Surrogate-model predictions

With surrogate r2SCAN+rVV10, we obtain for cubic Laves phase YRh2(110)/B32 LiGa(110) a work of separation of 2.7 J/m².
Calculations on body-centered cubic Nb(100)/tetragonal TaAs(101) with surrogate r2SCAN+rVV10 yield a work of separation of 4.1 J/m².
Calculations on cubic TiIr3(100)/rhombohedral RbHoS2(11-20) with surrogate r2SCAN+rVV10 (remark: this method failed a lab check: work of separation) yield a work of separation of 1.8 J/m².
With surrogate r2SCAN+rVV10, we obtain for body-centered cubic Ta(110)/cubic BaO(100) (remark: this method failed a lab check: work of separation) a work of separation of 1.6 J/m².
With surrogate r2SCAN+rVV10, we obtain for orthorhombic BiTi8O7(010)/orthorhombic SnS(100) (remark: this method failed a lab check: work of separation) a work of separation of 0.7 J/m².
With surrogate r2SCAN+rVV10, we obtain for tetragonal WB(001)/hexagonal Ru(10-11) a work of separation of 5.5 J/m².
Calculations on rhombohedral NaInSe2(11-20)/cubic TiNiSn(110) with surrogate r2SCAN+rVV10 yield a work of separation of 2.2 J/m².
With surrogate r2SCAN+rVV10, we obtain for La(111) on a HfSi2(111) substrate (remark: this method has passed no lab check, and failed one on pairs that react) a work of separation of 2.9 J/m².
With surrogate r2SCAN+rVV10, we obtain for hexagonal CuS(0001)/bct In(001) a work of separation of 1 J/m².
Calculations on β-Co(110)/cubic Ca(100) with surrogate r2SCAN+rVV10 yield a work of separation of 2.6 J/m².
With surrogate r2SCAN+rVV10, we obtain for trigonal Co2AlSi2(0001)/trigonal Mg3Sb2(0001) (remark: this method failed a lab check: work of separation) a work of separation of 1.3 J/m².
With surrogate r2SCAN+rVV10, we obtain for tetragonal NbAs(001)/body-centered cubic V(100) a work of separation of 4.7 J/m².
Calculations on monoclinic MoO2(010)/tetragonal TaO2(100) with surrogate r2SCAN+rVV10 yield a work of separation of 3.2 J/m².
Calculations on cubic ZrMo2(111)/orthorhombic Si2N2O(110) with surrogate r2SCAN+rVV10 (remark: this method failed a lab check: work of separation) yield a work of separation of 3.2 J/m².
With surrogate r2SCAN+rVV10, we obtain for P63/mmc Be(0001) on Fm-3m NaF(100) (remark: this method failed a lab check: work of separation) a work of separation of 0.3 J/m².
Calculations on Pnma TiSi(001) on I-42d ZnCN2(110) with surrogate r2SCAN+rVV10 (remark: this method failed a lab check: work of separation) yield a work of separation of 1 J/m².
With surrogate r2SCAN+rVV10, we obtain for Pa-3 CuS2(110) on R32 Ni3Se2(01-12) a work of separation of 1.5 J/m².
With surrogate r2SCAN+rVV10, we obtain for face-centered cubic Pd(110)/rock-salt NiO(100) (remark: this method failed a lab check: work of separation) a work of separation of 1.6 J/m².
Calculations on I4/mcm Hf2Si(211) on R-3m RbSmS2(0001) with surrogate r2SCAN+rVV10 (remark: this method failed a lab check: work of separation) yield a work of separation of 0.3 J/m².
Calculations on SnSe(100) (Pnma)/rhombohedral MgB9N(0001) with surrogate r2SCAN+rVV10 yield a work of separation of 0.7 J/m².
Calculations on cubic RhSi(111)/hexagonal Pt2Si3(0001) with surrogate r2SCAN+rVV10 yield a work of separation of 3.8 J/m².
Calculations on tetragonal FeNi(001)/orthorhombic SiSe2(110) with surrogate r2SCAN+rVV10 (remark: this method failed a lab check: work of separation) yield a work of separation of 0.7 J/m².